CaErSi2S6 (P-1); ML-r2SCAN+rVV10; elastic shear modulus 23 GPa
CaMg6ZnO8 (106) (P4/mmm), from the bulk band edges; ML-DFT (r2SCAN); ionization potential 4.4 eV
Sr(111)/CdF2(110) interface; ML-r2SCAN+rVV10 (remark: this method failed a lab check); ideal work of separation 2.6 J m-2
Rb2TeCl6(111) on an AlInAs2(001) [zincblende (100)] substrate; ML-r2SCAN+rVV10 (remark: this method failed a lab check); ideal work of separation 0.3 J m-2
HfN(100)/1L ZrS2 contact; ML-r2SCAN+rVV10 with HSE06 band edges (remark: this method failed a lab check); Ec − EF at the interface 0.3 eV
CsGaP2 (010) (P2_1), from the bulk band edges; ML-hybrid DFT (HSE06); ionization potential 3.0 eV
Ca(111)/ZnTe(100) stack; ML-r2SCAN+rVV10 with HSE06 band edges (remark: this method failed a lab check); Ec − EF at the interface 0.9 eV
amorphous As19Se20Te61; an ML model of a learned potential; density (d) 5.3 g/cc